| compound | method | mass density ρ_m [g/cm3] |
|---|---|---|
| amorphous Mg0.64Al0.2Ta0.09Si0.07O1.31 | an ML model of a learned potential | 3.7 |
| amorphous yttrium silicon scandium oxynitride (Si/(Y+Si+Sc) = 0.39, Sc/(Y+Si+Sc) = 0.17, N/(N+O) = 0.4) | an ML model of a learned potential | 4.2 |
| amorphous silicon aluminum strontium oxynitride (Al/(Si+Al+Sr) = 0.33, Sr/(Si+Al+Sr) = 0.08, N/(N+O) = 0.2) | an ML model of a learned potential | 2.8 |
| amorphous Y0.55Sc0.26Si0.19O1.59 | an ML model of a learned potential | 4.4 |
| amorphous Ge10Si9Se62S19 | an ML model of a learned potential | 3.3 |
| amorphous Sb0.47Te0.5Se0.03 | an ML model of a learned potential | 6.0 |
| amorphous Ge0.38Si0.11Se0.51 | an ML model of a learned potential | 4.3 |
| amorphous As0.2Se0.56S0.24 | an ML model of a learned potential | 3.7 |
| amorphous Si0.55Sc0.33Al0.08Sr0.04O1.76 | an ML model of a learned potential | 2.8 |
| amorphous silicon yttrium oxynitride (Y/(Si+Y) = 0.19, N/(N+O) = 0.07) | an ML model of a learned potential | 2.8 |
| amorphous Ge0.3As0.3Se0.08S0.32 | an ML model of a learned potential | 3.8 |
| amorphous silicon magnesium oxynitride (Mg/(Si+Mg) = 0.05, N/(N+O) = 0.39) | an ML model of a learned potential | 2.6 |
| amorphous Si0.12As0.08Se0.8 | an ML model of a learned potential | 3.7 |
| amorphous Si12Ga12Te63As13 | an ML model of a learned potential | 4.9 |
| amorphous Si0.11As0.2Te0.35Se0.34 | an ML model of a learned potential | 4.5 |
| amorphous Ge70Ti21Al9 oxide | an ML model of a learned potential | 3.3 |
| amorphous Ge0.25Si0.02Te0.2Se0.53 | an ML model of a learned potential | 4.3 |
| amorphous Al0.61Si0.26Ti0.13O1.7 | an ML model of a learned potential | 2.8 |
| amorphous Si0.49Sc0.3Al0.18Y0.03O1.75 | an ML model of a learned potential | 2.8 |
| amorphous As18Sb20Ge10S52 | an ML model of a learned potential | 3.6 |
| amorphous silicon lanthanum yttrium oxynitride (La/(Si+La+Y) = 0.33, Y/(Si+La+Y) = 0.08, N/(N+O) = 0.16) | an ML model of a learned potential | 4.2 |
| amorphous Si0.58Sr0.33Al0.09O1.63 | an ML model of a learned potential | 3.1 |
| amorphous Ga0.46Te0.21Se0.33 | an ML model of a learned potential | 4.7 |
| amorphous magnesium gallium oxynitride (Ga/(Mg+Ga) = 0.47, N/(N+O) = 0.13) | an ML model of a learned potential | 3.6 |
| amorphous Si65Mg35 oxynitride with 20% N | an ML model of a learned potential | 2.6 |
| amorphous silicon tantalum oxynitride (Ta/(Si+Ta) = 0.16, N/(N+O) = 0.28) | an ML model of a learned potential | 3.4 |
| amorphous Ge0.11Si0.11Se0.78 | an ML model of a learned potential | 3.7 |
| amorphous Mg52Si36Ta12 oxynitride with 39% N | an ML model of a learned potential | 3.8 |
| amorphous Ga27Ge8Se65 | an ML model of a learned potential | 4.4 |
| amorphous Si0.77Sr0.23O1.77 | an ML model of a learned potential | 2.8 |
| amorphous Ge0.22Si0.06Se0.72 | an ML model of a learned potential | 3.7 |
| amorphous Te0.63S0.37 | an ML model of a learned potential | 4.9 |